Estimates, from a fitted model

Exercise 4. Use the fact that the ML-estimated phonon thermal conductivity of Cu0.01Bi2Se0.3S2.7 is 2.0 W/(m K).
Exercise 4. Use the fact that the ML-estimated phonon thermal conductivity of CaDyNi2P3 is 8 W/(m K).
Exercise 4. Use the fact that the ML-estimated phonon thermal conductivity of Ba0.92Fe4Sb11.0768As0.9632 is 1.9 W/(m K).